ML estimates for materials that may not exist (not first-principles results)

Q: What does ML-r²SCAN give for WC on c-BN(110)?
A: The interface energy is 4.81 J/m².

Q: What does ML-HSE06+SOC give for the CdTe–Al₀.₈₇₅Ga₀.₁₂₅P₀.₀₆₂₅Sb₀.₉₃₇₅ heterointerface, strained to InAs (001) (remark: this method failed a lab check)?
A: The electron barrier from CdTe into Al₀.₈₇₅Ga₀.₁₂₅P₀.₀₆₂₅Sb₀.₉₃₇₅ is 0.45 eV.

Q: What does ML-r²SCAN give for AuNaS₄O₁₄ in P2₁/c?
A: The effective hole mass is 14.5 m₀.

Task: estimate the ML-r²SCAN result for crystalline WYN₂/a-SiO₂ (remark: a learned potential made the glass; this method failed a lab check).
Answer: Φm,eff 3.59 eV

Task: estimate the ML-r²SCAN result for Gd₂SrO₄ in Fd3̄m (remark: without LO-TO splitting).
Answer: maximum zone-center phonon frequency (no LO-TO splitting) 540 cm⁻¹

Q: What does ML-r2SCAN+rVV10 give for a-As–Te–S (24 at.% As, 11 at.% Te and 65 at.% S) (remark: a learned potential made the glass)?
A: The formation energy per atom (E_form) is 0.02 eV atom⁻¹.

Q: What does ML-r2SCAN+rVV10 give for Os(0001) bonded to Mo-terminated MoB₂(0001) (remark: this method failed a lab check)?
A: The W_sep is 5.97 J/m².

Q: What does an ML model of the study of adsorption in HSE06 (starting from r2SCAN+rVV10's structures) give for the ZnGe₂Se (112̄0) surface in R3m?
A: The Ead of S using HSE06 is -0.26 eV.

Q: What does ML-r2SCAN with HSE06's shift give for a-In–Si–As (9 at.% In, 57 at.% Si and 34 at.% As) (remark: a learned potential made the glass; this method failed a lab check)?
A: The estimated E_Tauc is 1.17 eV.

Task: estimate the ML-r2SCAN+rVV10 result for Sr₆As₂PN in P2₁/c.
Answer: CBM effective mass 0.226 m₀

Task: estimate the ML-HSE06+SOC result for the AlAsSb (Sb content 56.25%)–Al₀.₅Ga₀.₅As₀.₃₁₂₅Sb₀.₆₈₇₅ heterointerface, strained to InP (001) (remark: this method failed a lab check).
Answer: electron barrier from AlAs₀.₄₃₇₅Sb₀.₅₆₂₅ into Al₀.₅Ga₀.₅As₀.₃₁₂₅Sb₀.₆₈₇₅ 0.16 eV

Task: estimate the ML-r2SCAN+rVV10 result for a-AlCaTaOx (Al:Ca:Ta = 48:38:14) (remark: a learned potential made the glass).
Answer: dens. 3.93 g/cm^3

Q: What does ML-r²SCAN give for Sc8CP3Te4 in R-3m?
A: The ωp is 3.10 eV.

Task: estimate the ML model of a dielectric-dependent hybrid+SOC result for the β-Al₁.₅In₀.₂₅Ga₀.₂₅O₃–β-Al₀.₅In₀.₅GaO₃ heterointerface, strained to β-Al₁.₅In₀.₂₅Ga₀.₂₅O₃ (010) (remark: this method failed a lab check).
Answer: electron barrier from β-Al₁.₅In₀.₂₅Ga₀.₂₅O₃ into β-Al₀.₅In₀.₅GaO₃ -1.13 eV

Q: What does ML-r²SCAN give for PdIr₃ in P3̄?
A: The estimated bandgap is 0.00 eV.

Q: What does ML-r²SCAN give for Hf2ZrTi2Os5Ir5Ga5 in P4mm?
A: The formation energy is -0.70 eV atom⁻¹.